Machine-learning estimates, not calculations

fluorite-type NiSi<sub>2</sub>(110)/NaTl-type LiGa(111) by surrogate r2SCAN+rVV10 -> interface separation energy 1.25 J/m^2
tetragonal MoO<sub>2</sub>(100)/tetragonal V<sub>3</sub>B<sub>2</sub>(110) by surrogate r2SCAN+rVV10 -> interface separation energy 3.93 J/m^2
hexagonal Pm(0001)/fcc Pt(111) by surrogate r2SCAN+rVV10 -> interface separation energy 4.82 J/m^2
P63/mmc La(0001) on Fm-3m Rh(100) by surrogate r2SCAN+rVV10 -> interface separation energy 4.45 J/m^2
ferroelectric orthorhombic HfO<sub>2</sub>(110)/tetragonal Sr<sub>4</sub>P<sub>2</sub>O(001) by surrogate r2SCAN+rVV10 -> interface separation energy 2 J/m^2
P-421c Pd4Se(001) on R3c BiAlO3(11-20) by surrogate r2SCAN+rVV10 (remark: this method failed a lab check: work of separation) -> interface separation energy 1.61 J/m^2
bcc Cr(110)/cubic HfC(100) by surrogate r2SCAN+rVV10 -> interface separation energy 3.18 J/m^2
Mo(110) on HfSi2(101) (C49 structure) by surrogate r2SCAN+rVV10 (remark: this method has passed no lab check, and failed one on pairs that react) -> work of interfacial separation per unit area 3.91 J/m^2
cubic YSe(100)/hexagonal Ni<sub>3</sub>N(10-11) by surrogate r2SCAN+rVV10 -> interface separation energy 2.46 J/m^2
orthorhombic LaRh(010)/tetragonal SrGa<sub>4</sub>(112) by surrogate r2SCAN+rVV10 -> interface separation energy 1.5 J/m^2
cubic Fe(110)/rhombohedral NaNO<sub>3</sub>(10-11) by surrogate r2SCAN+rVV10 (remark: this method failed a lab check: work of separation) -> interface separation energy 0.5 J/m^2
monoclinic ScNbO<sub>4</sub>(110)/monoclinic ScTaO<sub>4</sub>(110) by surrogate r2SCAN+rVV10 -> interface separation energy 2.93 J/m^2
orthorhombic Ir<sub>2</sub>Si(001)/orthorhombic YF<sub>3</sub>(010) by surrogate r2SCAN+rVV10 (remark: this method failed a lab check: work of separation) -> interface separation energy 0.42 J/m^2
hexagonal SrPd<sub>5</sub>(0001)/monoclinic MoO<sub>2</sub>(010) by surrogate r2SCAN+rVV10 -> interface separation energy 1.83 J/m^2
cubic Nb<sub>3</sub>Sn(110)/fcc Cu(110) by surrogate r2SCAN+rVV10 -> interface separation energy 3.75 J/m^2
cubic YPt<sub>3</sub>(110)/hexagonal Sc<sub>5</sub>Si<sub>3</sub>(10-10) by surrogate r2SCAN+rVV10 -> interface separation energy 5 J/m^2
CoAl(110) on AlN(10−10) (wurtzite structure) by surrogate r2SCAN+rVV10 (remark: this method failed its lab check) -> work of interfacial separation per unit area 2.32 J/m^2
cubic Ti<sub>2</sub>C(100)/tetragonal Ba<sub>2</sub>CaWO<sub>6</sub>(001) by surrogate r2SCAN+rVV10 (remark: this method failed a lab check: work of separation) -> interface separation energy 3.01 J/m^2
R-3m PdCoO2(0001) on I4/mcm Ta2B(101) by surrogate r2SCAN+rVV10 -> interface separation energy 5.37 J/m^2
Pm-3m HoRh(111) on P63mc MoN(10-10) by surrogate r2SCAN+rVV10 -> interface separation energy 3.31 J/m^2
Pb(001) on Sr-ended orthorhombic perovskite-structured SrSnO<sub>3</sub>(010) by surrogate r2SCAN+rVV10 (remark: this method failed a lab check: a work of adhesion's change between two substrates) -> work of interfacial separation per unit area 0.48 J/m^2
orthorhombic V<sub>6</sub>Si<sub>5</sub>(011)/rhombohedral Ba<sub>3</sub>As<sub>2</sub>O<sub>8</sub>(01-12) by surrogate r2SCAN+rVV10 (remark: this method failed a lab check: work of separation) -> interface separation energy 1.02 J/m^2
Fm-3m HoTe(100) on P4/nmm LaOF(100) by surrogate r2SCAN+rVV10 (remark: this method failed a lab check: work of separation) -> interface separation energy 0.82 J/m^2
Fm-3m La(100) on P42/mnm MgF2(100) by surrogate r2SCAN+rVV10 (remark: this method failed a lab check: work of separation) -> interface separation energy 0.64 J/m^2